Calculated results with some random noise added

At the approximate HSE level, the vacancy–scandium complex (V_N–Sc_Ga) in alpha-GaN shows a binding energy of the complex (positive means attraction) for Fermi energy at the valence band edge of -0.31 eV.

At the approximate HSE level, Al on In's site next to Al on In's site in bixbyite In2O3 [Ia-3] shows a charge-state transition level (1+/0) referenced to the VBM of 1 eV.

At the approximate HSE level, interstitial ruthenium diffusion in aluminum oxide (Al₂O₃) [R3̄c, no. 167] (corundum, charge state +2) (remark: At the highest saddle the closed shell isn't the lowest electronic state) shows a migration barrier along [0 0 1] of 4.95 eV.

According to approximate HSE, Mg on Zn's site next to W on In's site in InGaZnO4 [P2/m] (an ordered alloy) has a charge-state transition level (2+/1+) referenced to the VBM of 2.58 eV.

At the approximate r²SCAN level, N migration by the interstitial mechanism in ZrSiO4 [I41/amd] (zircon-type, charge -3) shows a migration energy (Em) for three-dimensional transport of 1.61 eV.

At the approximate HSE level, the vacancy–yttrium complex (V_O–Y_Zr) in ordered Hf₀.₅Zr₀.₅O₂ [Pc, no. 7] (ordered mixed crystal) shows a binding energy of the complex (positive means attraction) for Y_Zr¹⁻ + V_O²⁺ → (Y_Zr-V_O)¹⁺ of 0.8 eV.

At the approximate HSE level, Ga migration by the vacancy mechanism in MgO [Fm-3m] (rock-salt, on Mg's site, paired with a vacancy of Mg, charge -1) shows a migration energy (Em) for three-dimensional transport of 1.89 eV.

At the approximate HSE level, the strontium–strontium complex (Sr_Zr–Sr_Zr) in monoclinic ZrO₂ (remark: the host may rearrange around Sr_Zr–Sr_Zr(-2)) shows a charge-state transition level (2-/4-) referenced to the VBM of 1.47 eV.

According to approximate HSE, N on P's site next to Sn on In's site in zinc-blende InP [F-43m] has a charge-state transition level (1+/0) referenced to the VBM of 0.86 eV.

At the approximate HSE level, the oxygen–aluminum complex (Oᵢ–Al_Ga) in monoclinic Ga₂O₃ shows a charge-state transition level (0/2-) under the CBM of 0.89 eV.

According to approximate HSE, the tin–nitrogen complex (Sn_Hf–N_O) in monoclinic HfO₂ [P2₁/c, no. 14] (remark: some electrons of N_O–Sn_Hf(-3) may be the host's own) has a binding energy of the complex (positive means attraction) for N_O¹⁻ + Sn_Hf²⁻ → (N_O-Sn_Hf)³⁻ of -0.48 eV.

According to approximate HSE, the nitrogen–aluminum complex (N_O–Al_La) in hexagonal La₂O₃ [P3̄m1, no. 164] has a charge-state transition level (2+/1-) referenced to the VBM of 2.13 eV.

At the approximate r²SCAN level, interstitial silicon diffusion in YOF [R3̄m, no. 166] (rhombohedral, charge state +4) (remark: In r2SCAN a form with the displaced host atom further from the guest, or the host further rearranged, lies up to 0.3 eV below the lowest compact form; In r2SCAN the search met a form with two or more host atoms on other elements' sites, 2.6 eV under the path's top; The r2SCAN search in 96 sites also met a path whose top is at only about 1.6 eV; The lowest form's or the saddle's largest moves, in the smaller cell and then in HSE06, add up to over 0.8 Å, so HSE06's value is less sure) shows an Em in the (0 0 1) plane of 2.58 eV.

According to approximate r²SCAN, Na migration by the interstitial mechanism in Si3N4 [P63/m] (β-phase, charge +1) has a migration barrier along [0 0 1] of 0.11 eV.

According to approximate HSE, the molybdenum–carbon complex (Mo_W–C_S) in 2H-WS₂ has a binding energy of the complex (positive means attraction) for C_S¹⁻ + Mo_W⁰ → (C_S-Mo_W)¹⁻ of -0.4 eV.

At the approximate HSE level, Se on Si's site in diamond cubic Si [Fd-3m] shows a charge-state transition level (1+/0) referenced to the VBM of 1.28 eV.

At the approximate HSE level, the nitrogen–nitrogen complex (N_O–N_O) in anatase TiO₂ [I4₁/amd, no. 141] (remark: a level of N_O–N_O may be missing) shows a binding energy of the complex (positive means attraction) for neutral defects of 2.17 eV.

At the approximate HSE level, the silicon–carbon complex (Si_C–C_Si) in 4H-SiC [P6₃mc, no. 186] shows a binding energy of the complex (positive means attraction) for C_Si⁰ + Si_C⁰ → (C_Si-Si_C)⁰ of 2.12 eV.

At the approximate HSE level, the tin–sulfur complex (Sn_Si–S_O) in alpha-quartz SiO₂ shows a charge-state transition level (1+/0) referenced to the VBM of 1.36 eV.

According to approximate r²SCAN, V_Ir-mediated Mo_Ir diffusion in Ir [Fm3̄m, no. 225] (fcc) has a migration energy (Em) for three-dimensional transport of 3.03 eV.

According to approximate HSE, the nitrogen–magnesium complex (N_P–Mg_Ga) in zinc-blende GaP has a binding energy of the complex (positive means attraction) for neutral defects of 0.71 eV.

At the approximate HSE level, interstitial zinc diffusion in strontium titanium oxide (SrTiO₃) [I4/mcm, no. 140] (tetragonal, charge state +2) shows a migration energy (Em) for three-dimensional transport of 1.13 eV.

At the approximate HSE level, the sulfur–bismuth complex (S_Ge–Bi_Ge) in diamond-cubic Ge shows a charge-state transition level (1+/1-) referenced to the VBM of 1.34 eV.